crystal	method	remark	electron injection barrier [eV]
a-Hf0.7Be0.3O1.7 gate dielectric on Si	ML-r2SCAN with hybrid band edges	a learned potential made the glass; this method failed a lab check	1.7
amorphous HfMgO3 on Si	ML-r2SCAN with hybrid band edges	a learned potential made the glass; this method failed a lab check	1.7
amorphous La0.9Ho0.1O1.5 on 4H-SiC	ML-r2SCAN with hybrid band edges	a learned potential made the glass; this method failed a lab check; 4f levels left out	0.0
a-B0.7Ga0.3O1.5 gate dielectric on single-layer MoS2	ML-r2SCAN with hybrid band edges	a learned potential made the glass; this method failed a lab check	2.0
a-Y0.9Hf0.1O1.33N0.15 gate dielectric on GaN	ML-r2SCAN with hybrid band edges	a learned potential made the glass; this method failed a lab check	1.3
amorphous B0.8P0.2O1.7 on GaP	ML-r2SCAN with hybrid band edges	a learned potential made the glass; this method failed a lab check	3.9
amorphous Zn0.9Sc0.1O1.05 on GaN	ML-r2SCAN with hybrid band edges	a learned potential made the glass; this method failed a lab check	-0.5
amorphous Zr0.8Sr0.2O1.8 on GaN	ML-r2SCAN with hybrid band edges	a learned potential made the glass; this method failed a lab check	1.6
a-SiO0.44N1.04 gate dielectric on single-layer WSe2	ML-r2SCAN with hybrid band edges	a learned potential made the glass; this method failed a lab check	1.6
a-Hf0.9Lu0.1O1.95 gate dielectric on InGaP2	ML-r2SCAN with hybrid band edges	a learned potential made the glass; this method failed a lab check	2.0
a-Zr0.7Nb0.3O2.15 gate dielectric on Ge	ML-r2SCAN with hybrid band edges	a learned potential made the glass; this method failed a lab check	1.6
amorphous P2O5 on GaN	ML-r2SCAN with hybrid band edges	a learned potential made the glass; this method failed a lab check	4.8
a-TiS2 gate dielectric on InGaAs2	ML-r2SCAN with hybrid band edges	a learned potential made the glass; this method failed a lab check	1.4
a-Ga0.6Mg0.4O0.79N0.34 gate dielectric on 4H-SiC	ML-r2SCAN with hybrid band edges	a learned potential made the glass; this method failed a lab check	-1.0
a-Sn0.8Dy0.2O1.9 gate dielectric on 4H-SiC	ML-r2SCAN with hybrid band edges	a learned potential made the glass; this method failed a lab check; 4f levels left out	-1.7
a-Si0.9P0.1O2.05 gate dielectric on Ge	ML-r2SCAN with hybrid band edges	a learned potential made the glass; this method failed a lab check	4.4
a-Hf0.6B0.4O1.8 gate dielectric on GaN	ML-r2SCAN with hybrid band edges	a learned potential made the glass; this method failed a lab check	2.6
a-Ta0.9Sc0.1O2.4 gate dielectric on 4H-SiC	ML-r2SCAN with hybrid band edges	a learned potential made the glass; this method failed a lab check	0.4
a-Sr0.5Ti0.5O0.91N0.39 gate dielectric on single-layer MoS2	ML-r2SCAN with hybrid band edges	a learned potential made the glass; this method failed a lab check	2.6
a-CaO gate dielectric on 3C-SiC	ML-r2SCAN with hybrid band edges	a learned potential made the glass; this method failed a lab check	2.1
a-Ba0.8Lu0.2O1.1 gate dielectric on Ge	ML-r2SCAN with hybrid band edges	a learned potential made the glass; this method failed a lab check	1.9
amorphous Sc0.7Tb0.3O1.5 on monolayer MoS2	ML-r2SCAN with hybrid band edges	a learned potential made the glass; this method failed a lab check; 4f levels left out	3.2
amorphous Ba0.6Si0.4O1.4 on Si	ML-r2SCAN with hybrid band edges	a learned potential made the glass; this method failed a lab check	1.9
a-TmO1.09N0.27 gate dielectric on single-layer WSe2	ML-r2SCAN with hybrid band edges	a learned potential made the glass; this method failed a lab check; 4f levels left out	2.4
a-Nb2Ti2O9 gate dielectric on GaN	ML-r2SCAN with hybrid band edges	a learned potential made the glass; this method failed a lab check	0.7
a-MgPrO4 gate dielectric on 4H-SiC	ML-r2SCAN with hybrid band edges	a learned potential made the glass; this method failed a lab check; 4f levels left out	0.4
a-Mg0.8Sc0.2O0.94N0.1 gate dielectric on SiGe	ML-r2SCAN with hybrid band edges	a learned potential made the glass; this method failed a lab check	1.7
a-B0.9Ga0.1O1.5 gate dielectric on 4H-SiC	ML-r2SCAN with hybrid band edges	a learned potential made the glass; this method failed a lab check	3.0
a-Sc0.6Mg0.4O1.3 gate dielectric on single-layer MoS2	ML-r2SCAN with hybrid band edges	a learned potential made the glass; this method failed a lab check	3.1
amorphous In0.8Ti0.2O1.6 on 4H-SiC	ML-r2SCAN with hybrid band edges	a learned potential made the glass; this method failed a lab check	-1.8
a-B2Ti2O7 gate dielectric on GaN	ML-r2SCAN with hybrid band edges	a learned potential made the glass; this method failed a lab check	1.3
a-Al2Mg2O5 gate dielectric on InAs	ML-r2SCAN with hybrid band edges	a learned potential made the glass; this method failed a lab check	3.3